fcc Cu(111)/trigonal TiS2(0001) by ML-r2SCAN+rVV10 with HSE06 band edges (remark: this method failed a lab check) => Schottky barrier height for electrons 0.22 eV
Cmcm TaB(010) on P42/mnm ZnF2(100) by ML-r2SCAN+rVV10 with HSE06 band edges (remark: this method failed a lab check) => Schottky barrier height for electrons 1.17 eV
tetragonal NbP(101)/orthorhombic MgTe2O5(010) by ML-r2SCAN+rVV10 with HSE06 band edges (remark: this method failed a lab check) => Schottky barrier height for electrons 1.72 eV
tetragonal Ti5Te4(110)/tetragonal SrO2(001) by ML-r2SCAN+rVV10 with HSE06 band edges (remark: this method failed a lab check) => Schottky barrier height for electrons 2.75 eV
rhombohedral Bi(0001)/trigonal Mg4Ta2O9(0001) by ML-r2SCAN+rVV10 with HSE06 band edges (remark: this method failed a lab check) => Schottky barrier height for electrons 3.35 eV
fcc Cu(100)/PbFCl-type CaHBr(001) by ML-r2SCAN+rVV10 with HSE06 band edges (remark: this method failed a lab check) => Schottky barrier height for electrons 1.36 eV
fcc Pt(111)/cubic MgAl2O4(100), lattice match 2 by ML-r2SCAN+rVV10 with HSE06 band edges (remark: this method failed a lab check) => Schottky barrier height for electrons 3.63 eV
cubic Ca(110)/trigonal CaZn2As2(10-11) by ML-r2SCAN+rVV10 with HSE06 band edges (remark: this method failed a lab check) => Schottky barrier height for electrons 0.52 eV
tetragonal YSi2(103)/brownmillerite Ba2In2O5(100) by ML-r2SCAN+rVV10 with HSE06 band edges (remark: this method failed a lab check) => Schottky barrier height for electrons 0.28 eV
cubic Sr3SnO(110)/orthorhombic Gd3NbO7(010) by ML-r2SCAN+rVV10 with HSE06 band edges (remark: this method failed a lab check; 4f levels left out) => Schottky barrier height for electrons 0.58 eV
fluorite-type PrH2(111)/cubic FeSi(100) by ML-r2SCAN+rVV10 with HSE06 band edges (remark: this method failed a lab check; 4f levels left out) => Schottky barrier height for electrons 0.75 eV
fcc Pt(111)/rhombohedral Y6WO12(10-11) by ML-r2SCAN+rVV10 with HSE06 band edges (remark: this method failed a lab check) => Schottky barrier height for electrons 1.54 eV
P42/mnm IrO2(100) on P4/mbm KAlF4(001) by ML-r2SCAN+rVV10 with HSE06 band edges (remark: this method failed a lab check) => Schottky barrier height for electrons 5.58 eV
monoclinic Pt5Se4(001)/rhombohedral RbLuS2(10-14) by ML-r2SCAN+rVV10 with HSE06 band edges (remark: this method failed a lab check) => Schottky barrier height for electrons 1.99 eV
cubic HfW2(110)/cubic ZnS(110) by ML-r2SCAN+rVV10 with HSE06 band edges (remark: this method failed a lab check) => Schottky barrier height for electrons 1.10 eV
cubic NiAl(110)/TiO2(112) (I41/amd) by ML-r2SCAN+rVV10 with HSE06 band edges (remark: this method failed a lab check) => Schottky barrier height for electrons 0.21 eV